Rough figures, taken from calculations and perturbed at random.

For a system consisting of Se for Ge in the film (site 1, with 4 Ti, 2 Ge and 1 Si as neighbours) at a contact of amorphous Ti0.50(Si,Ge)0.50 on Si0.5Ge0.5, sample 22, the approximate r2SCAN (VASP, relaxed) segregation energy from the bulk is -2.18 eV.
The entry for Sn_Ge at the a-Ti0.33(Si,Ge)0.67/Si0.5Ge0.5 interface (layer 2, site 4, neighbors: 1 Ti + 3 Ge + 1 Si, sample 4) records the approximate HSE06 + spin-orbit coupling segregation energy from the bulk as -0.03 eV.
For substitutional As on Si site 6, coordinated by 2 Ti, 2 Ge and 1 Si, in the amorphous layer at the Ti0.50(Si,Ge)0.50/Si0.5Ge0.5 interface (wide sample 6), the approximate HSE06 + spin-orbit coupling segregation energy from the bulk is -1.11 eV.
According to approximate r2SCAN (VASP, relaxed), the segregation energy from the bulk for As substituting for Si in atomic layer 2 of the interface between amorphous Ti0.50Si0.50 and Si (site 2, coordinated by 1 Ti and 4 Si, sample 26) equals about -0.43 eV.
Property: segregation energy from the bulk; system: P substituting for Si in atomic layer 1 of the interface between amorphous Ni0.50Si0.50 and Si (site 3, coordinated by 2 Ni and 2 Si, sample 2); approximate HSE06 (VASP, unrelaxed, k points: 2) value: -0.3 eV.
The approximate r2SCAN (VASP, relaxed) result for the segregation energy from the bulk of interstitial Se in the amorphous film of an a-Ti0.50Si0.50/Si contact (site 2, 2 Ti and 6 Si neighbors, sample 1) is about -2.0 eV.
In this work, the segregation energy from the bulk for Al substituting for Si in plane 4 (site 1, 4 Si neighbors) at the a-Mo0.33Si0.67/Si interface, sample 1 at the approximate r2SCAN (VASP, relaxed) level is -0.4 eV.
Method: approximate r2SCAN (VASP, relaxed); property: segregation energy from the bulk; structure: Se substituting for Si in plane 1 (site 1, 4 Si neighbors) at the a-Ti0.33Si0.67/Si interface, sample 3; value: -0.9 eV.
Our approximate HSE06 + spin-orbit coupling estimate of the segregation energy from the bulk for B substituting for Si in plane 4 (site 4, 4 Si neighbors) at the a-Ti0.50Si0.50/Si interface, sample 9 is -1.29 eV.
Method: approximate HSE06 + spin-orbit coupling; property: segregation energy from the bulk; structure: Se in a void on the film side of the a-Ti0.50Si0.50/Si interface (wide sample 2, site 2, coordinated by 3 Ti and 7 Si); value: -2.49 eV.
Using approximate HSE06 (VASP, unrelaxed), we find that the segregation energy from the bulk for substitutional Sb on Si site 1 (2 Ge and 2 Si neighbors) in layer 1 of the a-Ti0.33(Si,Ge)0.67/Si0.5Ge0.5 interface (sample 2) is about -1.2 eV.
For Sn for Si in plane 3 (site 1, with 4 Si as neighbours) at a contact of amorphous Ti0.50Si0.50 on Si, sample 11, approximate r2SCAN (VASP, relaxed) gives the segregation energy from the bulk as 0.24 eV.
Our approximate HSE06 (VASP, unrelaxed) estimate of the segregation energy from the bulk for Ga_Ge at the a-Ti0.33(Si,Ge)0.67/Si0.5Ge0.5 interface (layer 1, site 1, neighbors: 1 Ti + 2 Ge + 2 Si, sample 4) is -1.07 eV.
The approximate HSE06 + spin-orbit coupling prediction for the segregation energy from the bulk of an amorphous Ti0.50(Si,Ge)0.50 contact to Si0.5Ge0.5 with Ga replacing Ge at film site 13 (neighbors: 8 Ti + 1 Si, sample 3) is -0.59 eV.
For the segregation energy from the bulk of the In_Si point defect in layer 1 of Si0.5Ge0.5/a-Ti0.33(Si,Ge)0.67 interface sample 2 (site 2, coordination environment: 1 Ti, 2 Ge, 2 Si), approximate r2SCAN (VASP, relaxed) yields about -0.67 eV.
